Approximate values from a learned model (not simulated directly).

crystal & symmetry & case & method & remark & result \\
\hline
CoCaLiH$_{6}$ & F-43m & - & ML-r2SCAN & - & static k value 11.7 \\
interface between Ag (111) and BaWO$_{4}$ (101) (scheelite type) & - & - & ML-r2SCAN+rVV10 with HSE06 band edges & - & electron injection barrier 2.99 eV \\
amorphous C$_{9}$H$_{38}$N$_{5}$Se$_{48}$ (density 1.947 g/cm³) & - & - & ML-r2SCAN+rVV10 & a learned potential made the glass & formation energy E$_{f}$ -0.02 eV/atom \\
Mo$_{2}$LiK$_{3}$O$_{8}$ & P-3m1 & - & ML-r2SCAN & - & valence-band hole effective mass 6.0 mₑ \\
cubic Ta (110) on orthorhombic GeSe (001) & - & - & ML-r2SCAN+rVV10 with HSE06 band edges & this method failed a lab check & electron injection barrier 0.82 eV \\
Cu$_{2}$GaGe$_{3}$As$_{7}$ & Immm & - & ML-r2SCAN+rVV10 & - & G 38.9 GPa \\
V$_{12}$Cu$_{5}$O$_{30}$ & C2/m & neutral vacant O site, O-rich & ML-r2SCAN & - & defect formation enthalpy ΔH$_{f}$ 2.96 eV \\
AgGaSrPoF$_{4}$ & Fmm2 & - & ML-r2SCAN & - & bulk modulus 51.7 GPa \\
Ni$_{16}$Ca$_{5}$H$_{19}$ & C2/m & (31-1) facet & ML-r2SCAN & - & E$_{ads}$(H) from r2SCAN -0.69 eV \\
Al$_{2}$Se$_{2}$O & C2/m & O-on-Al antisite defect & ML-DD-RSH-CAM & further charges may be stable & (0/-) thermodynamic transition level above the valence band edge 1.65 eV \\
AlAs/In0.5625Ga0.4375As0.625P0.375 on In0.125Ga0.875As(001) & - & - & ML-HSE06 + SOC & this method failed a lab check & valence band offset of the first layer with respect to the second layer -0.49 eV \\
Ta$_{0.8}$La$_{0.2}$O$_{2.3}$ gate dielectric on InAs & - & - & ML-r2SCAN with hybrid band edges & a learned potential made the glass; this method failed a lab check & conduction band discontinuity (insulator relative to the semiconductor) 2.82 eV \\